# Machine-learning estimates for possibly hypothetical materials (not calculations)

ML-r²SCAN run on Si(111) contacted by VIr finished: interfacial energy = 0.11 J/m^2
ML-r²SCAN run on CaAg₂Bi₂ (P4/nmm, #129), neutral vacancy on the calcium sublattice, Ca-rich limit finished: ΔEf = 2.73 eV
ML-r²SCAN+rVV10 with HSE06 band edges run on tellurium(IV) oxide (TeO₂) (Pbca, #61), nitrogen on the oxygen site, at the chemical potential limit most favorable to the defect (remark: further charges may be stable) finished: E_form (EF at midgap) = 3.04 eV
ML-r²SCAN+D3 run on amorphous Ge22Si12Te66 (remark: a learned potential made the glass) finished: predicted band gap excluding tail states = 1.01 eV
ML-r²SCAN with HSE06's shift run on a-(HfO₂)₀.₆₆(BaO)₀.₂₅(ZnO)₀.₀₉ (remark: a learned potential made the glass; this method failed a lab check) finished: predicted Tauc gap = 5.32 eV
ML-r²SCAN run on La₂AlIn₄Ag (C2/m, #12) finished: bulk modulus K = 63 GPa
ML-r²SCAN run on KNaAu₂Se₄ (P2₁/c, #14) (remark: without LO-TO splitting) finished: maximum zone-center phonon frequency (no LO-TO splitting) = 237 cm-1
ML-r²SCAN run on RhRuCr₂ (P4/mmm, #123) finished: heat of formation = -0.03 eV atom⁻¹
ML-r²SCAN run on Y₃Rh₉B₂As (P-3m1, #164) finished: intraband plasma frequency = 2.71 eV
ML-r²SCAN run on barium disilicate (BaSi₂O₅) (Cmce, #64), neutral vacancy on the silicon sublattice, Si-rich limit finished: ΔEf = 11.83 eV
an ML model of the study of a defect (r²SCAN+rVV10, against HSE06's band edges, with one trapped carrier's self-interaction removed) run on PrSeCl (Pmmn, #59), beryllium in an interstitial position (remark: further charges may be stable) finished: E_f(defect) at EF = (EV + EC)/2 for the most favorable chemical potentials = 0.15 eV
ML-r²SCAN+rVV10 run on Zn(0001) on LaGaO3(120) (orthorhombic perovskite structure) (remark: this method failed a lab check) finished: ideal work of separation (W_sep) = 0.76 J/m^2